Neither calculated nor measured, every value below is a machine-learned model's estimate of what the named method would find. Some random noise has been added.

Method: estimated hybrid DFT (HSE06); property: binding energy (positive if they attract) (between neutral defects); structure: the selenium-boron pair (Se_Si–B_i) in zinc blende SiGe (#216, an ordered alloy); value: 0.5 eV.
With estimated hybrid DFT (HSE06), the vacancy-dopant cluster binding energy (amount by which the neutral cluster lies below all its isolated neutral parts) for a cluster of three S and one In substituted next to a vacancy in Ge is 6.72 eV.
Estimated hybrid DFT (HSE06) binding energy (positive if they attract) (between neutral defects) for a pair made of a Hf substitutional and a C substitutional in diamond-cubic Ge: 1.25 eV.
When N_i-Sc_i in zinc-blende Si0.5Ge0.5 (an ordered alloy) is treated with estimated hybrid DFT (HSE06), the pair binding energy for neutral pair from neutral constituents (positive = bound) is 2.4 eV.
For the E_bind for neutral defects (positive means attraction) for Co on a lattice site next to Bi on a lattice site in diamond-cubic germanium, the estimated hybrid DFT (HSE06) value is 1.1 eV.
Note on the Ni_i-Bi_Ge associate in diamond-cubic germanium: pair binding energy (energy cost of separating the pair) for neutral pair from neutral constituents with estimated hybrid DFT (HSE06) is 0.1 eV.
In the estimated hybrid DFT (HSE06) description of a complex of one vacancy and one B and two Te on adjoining lattice sites in silicon (Si), the overall cluster binding energy (all species neutral, positive when more stable than the fully separated parts) is 6.6 eV.
When the hafnium-palladium pair (Hfᵢ–Pd_Si) in zinc-blende GeSi (modeled as an ordered alloy) is treated with estimated hybrid DFT (HSE06), the binding energy (neutral defects, positive means attraction) is about 1.9 eV.
Modelling Ni on Ge's site next to interstitial O in diamond-cubic Ge (Fd-3m) with estimated hybrid DFT (HSE06), one finds that the binding energy (positive if they attract) (between neutral defects) is 0.1 eV.
With exchange and correlation described by estimated hybrid DFT (HSE06), the binding energy for neutral pair from neutral constituents (positive if bound) for Mg on Si's site next to Ta on Si's site in diamond cubic Si (Fd-3m) is 2.6 eV.
For the dopant-decorated vacancy NAl3V in diamond cubic silicon (remark: all defects neutral), estimated hybrid DFT (HSE06) gives the cumulative binding energy as 5.4 eV.
[estimated hybrid DFT (HSE06)] The trap binding energy (last interstitial only, all species neutral, positive if trapped) for Zn at an interstitial site added to a dopant-vacancy complex of composition S2V in diamond-cubic Ge (Fd-3m) is 3.8 eV.
The estimated hybrid DFT (HSE06) functional places the pairing energy for neutral pair from neutral constituents (positive if bound) for the N–Al complex (N_i–Al_i) in germanium (Ge) at 2.69 eV.
In the case of the hydrogen-gold pair (HSi–AuSi) in zincblende Si0.5Ge0.5 (an ordered alloy), the binding energy (neutral pair from neutral constituents, > 0 is attractive) from estimated hybrid DFT (HSE06) is 0.8 eV.
Property: trap binding energy (last interstitial only, all species neutral, positive if trapped); system: a single N interstitial bound to the Zn2V complex in diamond cubic Si (Fd-3m); estimated hybrid DFT (HSE06) value: about 4.3 eV.
